Estimated by a model fitted to DFT

aluminum niobate (20-1)/Hf2N2S(01-11) junction by ML-r2SCAN+rVV10 -> W_sep 1.23 J m-2
Pm-3m ScPt(110) on R-3m SrZrN2(10-14) by ML-r2SCAN+rVV10 (remark: this method failed a lab check: work of separation) -> W_sep 1.75 J m-2
I4/mcm Hf2Ge(112) on I4/mmm Ca4P2O(101) by ML-r2SCAN+rVV10 (remark: this method failed a lab check: work of separation) -> W_sep 1.47 J m-2
R-3m Bi2GeTe4(0001) on P63mc CdSe(0001)B by ML-r2SCAN+rVV10 -> W_sep 0.39 J m-2
YCu5(0001)/Cu3Al(100) junction by ML-r2SCAN+rVV10 -> W_sep 3.25 J m-2
fcc cobalt(111)/thallium hexachloroplatinate (111) junction by ML-r2SCAN+rVV10 (remark: this method failed a lab check: work of separation) -> W_sep 1.35 J m-2
Y(0001) on Al2O3(0001) (corundum structure) by ML-r2SCAN+rVV10 (remark: this method failed a lab check: a work of adhesion's change between two substrates) -> W_sep 2.07 J m-2
vanadium(110)/lead selenide (110) junction by ML-r2SCAN+rVV10 (remark: this method failed a lab check: work of separation) -> W_sep 2.4 J m-2
HoMg(100)/chrome carbide (001) junction by ML-r2SCAN+rVV10 -> W_sep 3.51 J m-2
V3Sn(111)/copper(111) junction by ML-r2SCAN+rVV10 -> W_sep 3.3 J m-2
barium cerate (001)/magnesium silicide (110) junction by ML-r2SCAN+rVV10 -> W_sep 1.75 J m-2
La(001) on Sc-ended ScB2(11−21) (aluminium diboride structure) by ML-r2SCAN+rVV10 (remark: this method has passed no lab check, and failed one on pairs that react) -> W_sep 1.88 J m-2
scandium monosilicide (111)/germanium(110) junction by ML-r2SCAN+rVV10 (remark: this method failed a lab check: work of separation) -> W_sep 1.89 J m-2
palladium ditelluride (0001)/CuAu(001) junction by ML-r2SCAN+rVV10 -> W_sep 1.98 J m-2
CoPt(100)/barium cerate (001) junction by ML-r2SCAN+rVV10 (remark: this method failed a lab check: work of separation) -> W_sep 1.86 J m-2
I4/m Ta4N5(100) on Fm-3m TiN(100) by ML-r2SCAN+rVV10 -> W_sep 1.91 J m-2
Pm-3m HoTl(110) on P42/n Zr3Ge(100) by ML-r2SCAN+rVV10 -> W_sep 2.65 J m-2
hexagonal cobalt(0001)/scandium monotelluride (10-11) junction by ML-r2SCAN+rVV10 -> W_sep 2.74 J m-2
LiGa(100)/rhodium(100) junction by ML-r2SCAN+rVV10 -> W_sep 3.76 J m-2
R-3 CaPtF6(01-12) on Pca21 ZrO2(210) by ML-r2SCAN+rVV10 -> W_sep 1.03 J m-2
AgMg(110) on scheelite-type calcium molybdate (112) by ML-r2SCAN+rVV10 (remark: this method failed a lab check: a work of adhesion's change between two substrates) -> W_sep 0.79 J m-2
Cu3Au(100)/ZrMo2(100) junction by ML-r2SCAN+rVV10 -> W_sep 3.84 J m-2
scandium monosilicide (001)/yttrium orthosilicate (11-1) junction by ML-r2SCAN+rVV10 (remark: this method failed a lab check: work of separation) -> W_sep 1.41 J m-2
Zr(0001) on NbSi2(0001) (C40 structure) by ML-r2SCAN+rVV10 (remark: this method has passed no lab check, and failed one on pairs that react) -> W_sep 4.2 J m-2